Output of a DFT surrogate for materials that may not exist (not simulated directly)

Hg<sub>2</sub>Ti<sub>2</sub>Zn in P4/mmm, tetragonal by ML-r²SCAN => resistivity ρ at 300 K 35.1 micro-ohm cm